Machine-learning estimates, not calculations

Task: estimate the ML-HSE06 result for Zn on Sn's site next to interstitial Cu in rutile SnO2 (P42/mnm) (remark: shallow levels aren't counted).
Answer: +1/0 level relative to the VBM 1.22 eV

Task: estimate the ML-estimated HSE06 result for the 1NN complex of the Fe interstitial with In substituting for Zr in monoclinic ZrO2.
Answer: binding energy of the neutral pair 3.59 eV

Q: What does ML-estimated HSE06 give for one Ga atom in place of a host C atom and P occupying one Si site side by side in 4H-SiC (P63mc) (remark: shallow levels aren't counted)?
A: The transition level above valence band (+2/+1) is 0.09 eV.

Q: What does surrogate HSE06 give for carbon in place of one oxygen atom paired with a cobalt interstitial in β-Ga2O3?
A: The binding energy (attraction positive) for C_O(+4) + Co_i(+2) → C_O–Co_i(+6) is -2.16 eV.